crystal; symmetry; case; theory; migration barrier [eV]
Ba6PdCu; P-31c, no. 163; migration of the Ba interstitial, path: the easiest; ML-r2SCAN on a learned potential's paths; 0.20
HfSi3O8; P1; O migration by the vacancy mechanism, charge: -2, path: the easiest; ML-HSE06 on a learned potential's paths; 0.95
Al4C3; R-3m; Al migration by the vacancy mechanism, charge: 3, path: the easiest; ML-HSE06 on a learned potential's paths; 0.89
Sr3(BH4)3(BO3); Cmc2_1, no. 36; migration of the Sr interstitial, ion charge: 2, path: the easiest; ML-r2SCAN on a learned potential's paths; 1.99